Calculated results with some random noise added

approximate HSE06 gives F on O's site next to a vacancy of Si in α-quartz SiO2 a ε(0/-1) above the valence band maximum of 3.64 eV.

approximate HSE06 predicts that Te at a Si site in diamond cubic Si has a transition level above valence band (+2/+1) of 0.7 eV.